Estimates for ideal, clean interfaces

| Crystal | Functional | Remark | Separation work [J/m²] |
|---|---|---|---|
| film of tetragonal tungsten disilicide (101) on cubic cobalt monosilicide (111) | ML-estimated r2SCAN+rVV10 | - | 3.9 |
| film of pyrite copper disulfide (110) on tetragonal lanthanum copper oxysulfide (001) | ML-estimated r2SCAN+rVV10 | this method failed a lab check: work of separation | 1.15 |
| film of tetragonal barium orthoplumbate (001) on orthorhombic TcP3 (100) | ML-estimated r2SCAN+rVV10 | - | 0.54 |
| film of orthorhombic calcium bromide (100) on tetragonal SrAu2O4 (112) | ML-estimated r2SCAN+rVV10 | - | 1.11 |
| P63/mmc Re(0001) on Imm2 Cu2SnTe3(010) | ML-estimated r2SCAN+rVV10 | - | 2.02 |
| film of titanium disilicide (010) (Fddd) on L12 trinickel silicide (100) | ML-estimated r2SCAN+rVV10 | - | 4.78 |
| film of orthorhombic zirconium digermanide (010) on β-DyH2 (111) | ML-estimated r2SCAN+rVV10 | - | 2.27 |
| film of cubic nickel monoaluminide (110) on cubic Ca3SnO (110) | ML-estimated r2SCAN+rVV10 | this method failed a lab check: work of separation | 1.3 |